Learned estimates of DFT results for materials that may not exist.

Ca$_2$La$_4$Zn$_2$Sn$_3$Pd$_3$ (space group P-1)
functional: ML-DFT (r2SCAN)
universal elastic anisotropy index: 0.43

Nb$_{12}$Cr$_3$Pt$_{25}$Rh$_8$ (space group P1)
functional: ML-DFT (r2SCAN)
universal elastic anisotropy index: 0.29

Sr$_3$Ag$_4$Sn$_2$ (space group C2/m)
functional: ML-DFT (r2SCAN)
universal elastic anisotropy index: 0.68

Sr$_2$CoZnSn$_4$ (space group Amm2)
functional: ML-DFT (r2SCAN)
universal elastic anisotropy index: 0.268